A fitted model's guesses for known or invented materials:

According to ML-r²SCAN, a-Te0.43Al0.31Y0.26O1.71 (remark: a learned potential made the glass) has a predicted E_gap (incl. tail states) of 3.0 eV.
At the ML-r²SCAN level, Si as a dilute alloying solute in iron (space group P63/mmc) shows a ΔH_sol (elemental solute reference) of -1.0 eV.
According to ML-r2SCAN+rVV10, C7H9Cl3GaN (space group P-1) has a predicted band-gap energy of 4.0 eV.
According to ML-r2SCAN+rVV10, the (211) surface of SrAg2GeS4 (space group I222) has a surface energy per unit area of 0.5 J/m2.
According to ML-r²SCAN, Nb6C5/Ge(110) has an interface energy of 1.1 J/m2.
According to ML-r2SCAN+rVV10, Rb2Pb2Se3 (space group C2/c) has a heat of formation of -0.9 eV/atom.
At the ML-r²SCAN level, K2GdErP8O24 (space group P-3m1) (300 K) shows a κL (isotopically pure) of 1.0 W/m-K.
At the ML-r2SCAN with HSE06 band edges level, LaS/Si(111), with segregated C (remark: this method failed a lab check) shows an electron injection barrier of 0.6 eV.
At the ML-HSE06 level, substitutional O on the F site in SrYF5 (space group C2/c) (remark: further charges may be stable) shows a (1+/0) thermodynamic transition level above the valence band edge of 1.9 eV.
According to ML-r2SCAN+rVV10, a (10-13)-oriented surface of MgRu2Se5 (space group P63/mmc) has a surface energy per unit area of 0.7 J/m2.
At the ML-r2SCAN+rVV10 level, Sc4BN3 (space group P63/mmc) shows a heat of formation of -1.8 eV/atom.
At the ML-r2SCAN+rVV10 with HSE06 band edges level, ZnO(0001)A on La4Ti3O12(0001) shows a hole barrier from the film into the substrate of 0.7 eV.